Machine-learning estimates (not simulated directly):

ML-r2SCAN run on Sr8Ga (I4/mmm) finished: interband ε2 (1.25 eV) = 19.5
ML-r²SCAN+rVV10 run on AuY₆Te₂ (No. 62) finished: interband ε2 (1.25 eV) = 23.0